Values estimated by a neural network for possibly hypothetical materials:

When monoclinic CaClMnO₂ (C2/m) is calculated with ML-HSE06, the predicted band gap is 3.1 eV.
When monoclinic As₂CaO₆ (C2/c) is calculated with ML-HSE06, the predicted band gap is 5.2 eV.
We ran ML-HSE06 on NiPSe (P21/c) and found that its predicted band gap is 0.0 eV.
We ran ML-HSE06 on tetragonal Ba₃HfSe₅ (P4/mbm) and found that its predicted band gap is 1.5 eV.
When triclinic B₃SbSe₆ (P-1) is calculated with ML-HSE06, the predicted band gap is 2.5 eV.
We ran ML-HSE06 on tetragonal BeSb₄Sn₂Zn (I-4) and found that its predicted band gap is 0.6 eV.
When rhombohedral CaHgO₂ (R-3m) is calculated with ML-DD-r2SCANH with spin-orbit coupling, the predicted band gap is 4.9 eV.
We ran ML-HSE06 on CdCuS2 (P-3m1) and found that its predicted band gap is 0.0 eV.
When Mn2ScTaO6 (P21/c) is calculated with ML-HSE06, the predicted band gap is 4.2 eV.
We ran ML-HSE06 on trigonal Mg₅O₃₂SbSn₁₈Ti (P-31c) and found that its predicted band gap is 1.1 eV.
We ran ML-HSE06 on triclinic BaFeMgO₈P₂ (P-1) and found that its predicted band gap is 4.1 eV.
When N14H8Br2 (C2/c) is calculated with ML-HSE06, the predicted band gap is 5.2 eV.